# Neural-network predictions for known or invented materials (not simulated directly)

When orthorhombic CaTa2O4 (space group Pbcm) is calculated with ML-r2SCAN+U, the zero point energy is 68.1 meV/atom. We ran ML-r2SCAN+U on triclinic MgSr2Ag2Si4O14 (space group P-1) and found that its zero point energy is 81 meV/atom. When cubic HfAuAl (space group F-43m) is calculated with ML-r2SCAN, the zero point energy is 32.2 meV/atom. We ran ML-r2SCAN on CaBeO2 (space group Pna21) and found that its zero point energy is 83 meV/atom.